Estimates, from a fitted model

ML-estimated bulk modulus B [gigapascals]
HgSe2: 46.7
Fe3Nb3N: 241
PbNbO2: 114
Sr5Pd2BrF13: 63
GeO4Sn: 223
Er2Si2S7 (space group Fd-3m): 64
PdF: 88
FeH2: 117
LaSi0.04Ge1.96Pd: 99
Cs2MnOS3: 18.2
Nb0.05Sc0.95H1.88: 85
Ge2SeO6: 51
MnN4O11: 19.6
Ir4Ni5: 271
Li0.27Mg5.73: 34.7
La3In4: 54
BiI0.16Br0.84: 20.0
KCr4InO8: 165
Mg4Si2O7(OH)2: 95
Nb0.414Mo0.588Ni0.4Co1.598: 240
SrLi2GeSe4: 35.9
Ta4Co3: 233
ZrAsMn (space group P6_3/mmc, No. 194): 118